Predictions of a model fitted to DFT for known or invented materials:

We ran ML-r²SCANh on Ta2Li2OSeF8 [P-1] and found that its static permittivity is 6.02.
We ran ML-r²SCAN with HSE06's shift on amorphous In34Si28Zn29Hf9 oxide (remark: a learned potential made the glass; this method failed a lab check) and found that its predicted Tauc gap is 3.34 eV.
When Te0.38Se0.34Sb0.28 glass is calculated with ML-r²SCAN+rVV10 (remark: a learned potential made the glass), the Young's modulus is 20.2 GPa.
When a neutral aluminum vacancy in AlGaSb2 [P-4m2] (Al-rich) is calculated with ML-r²SCAN+rVV10, the defect formation energy is 2.75 eV.
We ran ML-r²SCAN on the (001) surface of Sc4GeTe4 [C2/m] and found that its surface energy is 0.43 J/m².
When an isolated P solute atom in Sn [I41/amd] is calculated with ML-r²SCAN, the heat of solution from its element is 0.60 eV.
We ran ML-r²SCAN+rVV10 with HSE06 band edges on the Mo(110) [Im-3m]/4H SiC(10-10) contact (remark: this method failed a lab check) and found that its electron barrier is 1.61 eV.
We ran ML-r²SCAN+rVV10 on the (101) surface plane of CaBr2 [P42/mnm] (from the bulk band edges) and found that its ionization potential is 7.35 eV.
When Zn4MnSe5 [P3m1] is calculated with ML-r²SCAN+rVV10, the mean lattice thermal conductivity with one isotope of each element at 300 K by the Boltzmann equation in r2SCAN is 12.3 W/(m K).
We ran ML-r²SCAN with HSE06's shift on phosphorus boron oxynitride glass (P0.76B0.24O1.083N0.784) (remark: a learned potential made the glass; this method failed a lab check) and found that its predicted Tauc gap is 5.42 eV.
When Fe3Pd4Au [Pmma] is calculated with ML-r²SCAN, the plasma frequency is 5.18 eV.
When H in Cu at 650 K is calculated with ML-r²SCAN, the free energy of segregation to grain boundaries is -0.20 eV.
We ran ML-r²SCAN+rVV10 on ZnF2(101) [P42/mnm]/Mg3Sb2(01-11) [P-3m1], lattice match 2 (remark: this method failed a lab check) and found that its work of separation is 1.08 J/m².
When In0.5625Ga0.4375As/Al0.5625Ga0.4375Sb on In0.25Al0.75Sb(001) is calculated with ML-HSE06 with spin–orbit coupling (remark: this method failed a lab check), the electron barrier from the first layer into the second is 1.27 eV.
We ran ML-r²SCAN+rVV10 on Li8ZnSiSnGe [C2/m] and found that its shear modulus is 33.2 GPa.
When PbHfO3/K0.5Ag0.5TaO3 on GdScO3(001) is calculated with an ML model of a dielectric-dependent hybrid with spin–orbit coupling (remark: this method failed a lab check), the electron barrier from the first layer into the second is -0.30 eV.
We ran ML-r²SCAN+rVV10 on the MgTiO3(10−14)/Mg(0001) interface (remark: this method failed a lab check) and found that its work of separation is 0.94 J/m².
When Zn2DyGa5 [P4/nmm] is calculated with ML-r²SCAN (remark: 4f levels left out), the predicted band gap is 0.00 eV.
When the NaTaO3(010)/CuPd(110) interface is calculated with ML-r²SCAN+rVV10 with HSE06 band edges, the electron barrier is 0.79 eV.
We ran ML-r²SCAN on amorphous S49W36Al15 oxide (remark: a learned potential made the glass) and found that its static dielectric constant is 6.74.
We ran ML-r²SCAN on Zr8C3N2 [C2/m] and found that its bulk modulus is 169 GPa.
We ran ML-r²SCAN with HSE06 band edges on the YIr/F-terminated diamond(110) interface (remark: this method failed a lab check) and found that its electron barrier is 0.99 eV.
We ran ML-r²SCAN+rVV10 with HSE06 band edges on the MoSi2(110)–1L-PtS2 interface (remark: this method failed a lab check) and found that its electron barrier is 1.01 eV.
We ran ML-r²SCAN+rVV10 on the (115) surface plane of ZnMg8N6 [Fmmm] and found that its ionization potential is 3.73 eV.